# Output of a DFT surrogate for possibly hypothetical materials

ML-r²SCAN with HSE06's shift run on amorphous Ge21Sb71Te8 (remark: a learned potential made the glass; this method failed a lab check) finished: estimated Tauc gap = 0.27 eV
ML-r²SCAN, quasi-harmonic to first order run on actinium oxide iodide (AcOI) (Pnma) finished: mean linear thermal expansion at 300 K by r2SCAN = 16.2 10⁻⁶/K
ML-r²SCAN with HSE06 band edges run on F6 Ru1 Y1 (P-1), F vacancy (remark: further charges may be stable) finished: transition level above valence band (+1/0) = 1.23 eV
an ML model of a dielectric-dependent hybrid with spin–orbit coupling run on interface of KxNa1−xTaO3 (x = 0.5) with LaGaO3, coherently strained to (001)-oriented BiAl0.75Ga0.25O3 (remark: this method failed a lab check) finished: hole barrier from the first layer into the second = -0.16 eV
ML-DFT (r2SCAN) run on Ac4 C1 Sn2 (I4/mmm) finished: plasma frequency = 0.80 eV
ML-DFT (r2SCAN) run on dimagnesium diphosphate (Mg2P2O7) (C2/c), paired Mg-on-P and P-on-Mg antisites, charge: 0 finished: energy to exchange two nearby atoms = 4.64 eV
ML-DFT (r2SCAN) run on Zr2NbHf (P42/mmc), (100) surface finished: surface energy = 1.86 J/m²
ML-r²SCAN+rVV10 run on amorphous Si51Y36P13 oxynitride with 59% N (remark: a learned potential made the glass) finished: Young's modulus = 139 GPa